Output of a DFT surrogate for materials that may not exist:

According to ML-DFT (r2SCAN), GdCo9Si2 (space group I41/amd) has a B_0 of 169 GPa.
According to ML-r²SCAN with HSE06 band edges, Zr on Pr's site in Pr2SiO5 (space group C2/c) (in the growth that favours it most) (remark: further charges may be stable) has an E_form (E_F at midgap) of -0.68 eV.
At the ML-DFT (r2SCAN) level, Mn7FeIr7PdPt16 (space group Cmmm) shows a shear modulus μ of 114 GPa.
According to ML-DFT (r2SCAN), a (110)-oriented surface of SrThN2 (space group P-4) has an E_vac − E_VBM of 2.42 eV.
According to ML-DFT (r2SCAN), a dilute Ru solute in Al (space group I4/mmm) has a solution energy referenced to the solute's elemental chemical potential of -1.81 eV.
At the ML-r²SCAN+rVV10 level, Pmmn Ag3Sn (100) on top of I4/m Ti5Te4 (110) (remark: this method failed a lab check) shows an interfacial work of separation of 0.84 J/m^2.
According to ML-DFT (r2SCAN), NiScAlO4 (space group P4122) has a B_0 of 199 GPa.
According to ML-hybrid DFT (HSE06), a neutral Ba vacancy in Ba2HgS3 (space group Pnma) (Ba-rich) has an E_form of 6.80 eV.
At the ML-r²SCAN with HSE06 band edges level, Ba on Mg's site in MgBa3S4 (space group I-42m) (in the growth that favours it most) (remark: further charges may be stable) shows an E_form (E_F at midgap) of 1.34 eV.
At the ML-r²SCAN with hybrid band edges level, amorphous Al0.9Si0.1O1.55 on InGaAs2 (remark: a learned potential made the glass; this method failed a lab check) shows an electron barrier height of 3.26 eV.
At the ML-r²SCAN+D4 level, Mo3Se2S4 (space group P42/n) (temperature: 300) shows an isotopically pure average lattice thermal conductivity at room temperature (r2SCAN, BTE) of 33 W/(m·K).
At the ML-RPBE level, the (010) surface of MgGeN2 (space group Pna21) shows a RPBE-calculated oxygen adsorption energy ΔE_O* of 1.62 eV.
At the ML-r²SCAN with hybrid band edges level, amorphous Hf0.8Zr0.2O1.22N0.52 on GaAs (remark: a learned potential made the glass; this method failed a lab check) shows an electron barrier height of 1.28 eV.
At the ML-DFT (r2SCAN) level, a (10-14)-oriented surface of SrMg2W3O12 (space group R-3c) shows an E_vac − E_VBM of 7.40 eV.
According to an ML model of a dielectric-dependent hybrid + spin-orbit coupling, β-Al0.5Ga1.5O3/β-Al1.5In0.5O3 on β-Al0.75Ga1.25O3(−201) (remark: this method failed a lab check) has a valence band offset ΔE_v (positive if lower in the second layer) of -0.05 eV.
According to ML-HSE06 + spin-orbit coupling, the junction between Ge and In0.5Al0.5As0.75P0.25 (substrate: InP(001)) (remark: this method failed a lab check) has a conduction band offset ΔE_c (positive if lower in the first layer) of 0.46 eV.
At the ML-DFT (r2SCAN) level, a-SiO2/a-HfO2 (W oxide layer, 3.6×10¹⁴ cations cm⁻²) (remark: a learned potential made the glass; this method failed a lab check; the HfO2 is largely crystalline) shows a threshold voltage shift ΔV_th of -0.222 V.
According to ML-r²SCAN+rVV10, glassy Si0.24As0.32S0.44 (remark: a learned potential made the glass) has a volumetric mass density of 2.73 g/cc.
According to ML-DFT (r2SCAN), amorphous Sn54Sb46 oxide (remark: a learned potential made the glass) has a static k value of 14.6.
At the ML-DFT (r2SCAN) level, SrRhSi (space group P21/c) shows a shear modulus μ of 29.6 GPa.
At the ML-r²SCAN+U level, In2VF4 (space group Pbam) (remark: without LO-TO splitting) shows a highest optical phonon frequency at Γ of 401 cm^-1.
At the ML-DFT (r2SCAN) level, Hf15SiO32 (space group P1) shows an isotopically pure average lattice thermal conductivity at room temperature (r2SCAN, BTE) of 4.7 W/(m·K).
At the ML-DFT-PBEsol level, a (111)-oriented surface of Fe5Rh3 (space group Im-3m) shows a vacuum work function of 4.44 eV.
At the ML-r²SCAN and r²SCAN+rVV10 level, AgCoInGaTe4 (space group I-4) shows a static k value of 13.5.
At the ML-HSE06 + spin-orbit coupling level, the junction between Al0.25In0.75As and Zn0.1875Cd0.3125Mg0.5Se (substrate: GaAs(001)) (remark: this method failed a lab check) shows a valence band offset ΔE_v (positive if lower in the second layer) of 1.31 eV.
According to ML-r²SCAN+rVV10, F-43m CdSe (111)A on top of P63/mmc BaNiO3 (10-10) (remark: this method failed a lab check) has an interfacial work of separation of 0.59 J/m^2.
At the ML-HSE06 + spin-orbit coupling level, the junction between Ge0.8125Si0.1875 and Ge0.65625Si0.34375 (substrate: Si0.5Ge0.5(001)) (remark: this method failed a lab check) shows a conduction band offset ΔE_c (positive if lower in the first layer) of -0.07 eV.
According to ML-r²SCAN+rVV10 with HSE06 band edges, a TiN (100) contact to single-layer h-BN (remark: this method failed a lab check) has a Schottky barrier Φ_n of 1.30 eV.
According to ML-DFT (r2SCAN), CaZr3N4 (space group P63/mmc) has a room-temperature resistivity of 39.5 μΩ-cm.
At the ML-r²SCAN+U level, a (100)-oriented surface of Rb2InI3F2 (space group P4/mmm) shows a surface energy of 0.11 J/m^2.
At the ML-DFT (r2SCAN) level, Sr2OTe (space group I-42d) shows an electronic dielectric constant of 4.70.
At the ML-r²SCAN+rVV10 level, glassy Ti0.4Ge0.35Zr0.25O2 (remark: a learned potential made the glass) shows a volumetric mass density of 4.38 g/cc.